Crystal	Space group	Theory	Remark	Result
Cs7Rb28Na10Bi14Te3As	P-1	ML-r2SCAN+rVV10	-	electron effective mass 0.206 mₑ
Sn30H36N2As2	P-1	ML-r2SCAN+rVV10	-	electron effective mass 0.46 mₑ
Sr3Ge2Si2(001) surface	C2/m	ML-r²SCAN	-	work function Φ 3.01 eV
P42/nmc HfO2(001) on P63/mmc WSe2(0001)	-	ML-r2SCAN+rVV10	this method failed a lab check	work of separation 0.31 J/m²
a-Sn–Ge–Si–Se (28 at.% Sn, 7 at.% Ge, 24 at.% Si and 41 at.% Se)	-	ML-r2SCAN+rVV10	a learned potential made the glass	material density 4.57 g/cm3
Cs3AuIn6	Pm-3m	ML-r²SCAN	-	E_form -0.24 eV atom⁻¹
Ca2ScPt7Si3	I-4m2	ML-r²SCAN	-	E_form -1.12 eV atom⁻¹
YMg2Nb10Ni3Mo2	P4/mmm	ML-r²SCAN	-	ρ(300 K) 71 μΩ cm